Estimated by a model fitted to DFT

Within ML-predicted HSE06 hybrid DFT, a Ti_Hf-Be_Si pair in zircon-type hafnium(IV) silicate is found to have an association energy (Be_Si^× + Ti_Hf^× ⇌ (Be_Si–Ti_Hf)^×, positive means attraction) of 0.44 eV.